Surrogate-model predictions

{"formula": "HoMg(110)/Fe4N(110)", "xc": "ML-r²SCAN+rVV10", "work of separation W_sep [J/m2]": 3.62}
{"formula": "I4/mmm BaO2(110) on P42/mnm SnO2(110)", "xc": "ML-r²SCAN+rVV10", "work of separation W_sep [J/m2]": 0.87}